1. lanthanum aluminum telluride (La2AlTe) (Cmcm), (111) facet: ML-r2SCAN+rVV10 WF 3.1 eV
2. (001) intermetallic MnGa3Fe5Ag surface (C2): ML-DFT (r2SCAN) WF 4.2 eV
3. Al0.5625Ga0.4375As/Zn0.9375Mg0.0625S0.75Te0.25 on GaAs(001): ML-HSE06 + spin-orbit coupling (remark: this method failed a lab check) VBM of Al0.5625Ga0.4375As relative to Zn0.9375Mg0.0625S0.75Te0.25 0.5 eV
4. rubidium neodymium sulfide (RbNdS2) (R-3m), (0001) facet: ML-r2SCAN+rVV10 (remark: 4f levels left out) ionization potential 2.1 eV
5. C2H20CdN6O12S2 (P-1): ML-r2SCAN+rVV10 electron effective mass 0.7 m_0
6. amorphous Ge/La/Al-doped TeO2 (12 cation % Ge, 8 cation % La and 3 cation % Al): ML-r2SCAN with HSE06's shift (remark: a learned potential made the glass; this method failed a lab check) predicted Eg (Tauc) 3.7 eV
7. Cr(110) on top of TiO2-ended SrTiO3(001): ML-r2SCAN+rVV10 (remark: this method failed a lab check) work of separation W_sep 2.0 J m⁻²
8. yttrium silver selenide (YAg3Se3) (R-3): ML-DFT (r2SCAN) (remark: without LO-TO splitting) highest phonon wavenumber at q = 0 (without LO–TO splitting) 188 cm-1
9. lutetium magnesium selenide (Lu2MgSe4) (Fd-3m), (311) facet: ML-DFT (r2SCAN) γ_surf 0.7 J m⁻²
10. amorphous Sr45Y40S15 oxide: ML-DFT (r2SCAN) (remark: a learned potential made the glass) per-atom formation energy -3.3 eV per atom
11. sodium tantalum oxide (NaTaO3) (R-3): ML-DFT (r2SCAN) static dielectric constant κ 12
12. C4In8Pd3 (P-4m2): ML-DFT (r2SCAN) ΔEf -0.1 eV per atom
13. PRhSb (P21/c), O at the P position: ML-hybrid DFT (HSE06) (remark: further charges may be stable) acceptor ionization energy (0/-1) 0.4 eV
14. (2-1-11) CsO8TiVW surface (P3): ML-DFT (r2SCAN) γ_surf 0.4 J m⁻²
15. intermetallic Sc4HfMg3 (P63/mmc): ML-hybrid DFT (HSE06) predicted E_gap 0.0 eV
16. Sb2SiZn (I-42d), paired Si-on-Zn and Zn-on-Si antisites, charge: 0: ML-r2SCAN+rVV10 energy required to interchange two atoms on nearby lattice sites 1.1 eV